Estimated by a model fitted to DFT

tetragonal SrTiO3, complex of substitutional Y on the Ti site and interstitial N at nearest-neighbour separation by surrogate HSE06 (remark: shallow levels aren't counted) -> -1/-2 level, VBM-referenced 2.2 eV
silicon, 1NN complex of Zn substituting for Si with one Mn atom in an interstitial position by ML-estimated HSE06 (remark: shallow levels aren't counted) -> (0/-1) level measured from the valence band maximum 1.13 eV
quartz-type GeO2, Mg occupying one Ge site and one P atom in place of a host Ge atom on neighbouring sites by estimated HSE06 (remark: shallow levels aren't counted) -> 0/-1 thermodynamic level (from VBM) 2.37 eV
hexagonal La2O3, nearest-neighbor pair of Y at a La site and Nb replacing a La atom by ML-predicted HSE06 (remark: shallow levels aren't counted) -> transition level above valence band (+1/0) 3.88 eV
monoclinic HfO2 (P21/c), nearest-neighbor pair of Te substituting for O and an In_Hf substitution by ML-predicted HSE06 (remark: shallow levels aren't counted) -> position of the +1/-1 level above the VBM 2.25 eV
4H-SiC, S substituting for C beside Mg replacing a Si atom by ML-predicted HSE06 (remark: shallow levels aren't counted) -> ε(+1/0) − E_V 0.34 eV
2H-MoS2, nearest-neighbor pair of Si substituting for Mo and substitutional F on the S sublattice by ML-estimated HSE06 (remark: shallow levels aren't counted) -> ε(-1/-2) − E_V 1.42 eV
cubic CeO2, Ce monovacancy in the first coordination shell of substitutional P on the Ce site by surrogate HSE06 (remark: shallow levels aren't counted) -> transition level above valence band (+1/0) 1.12 eV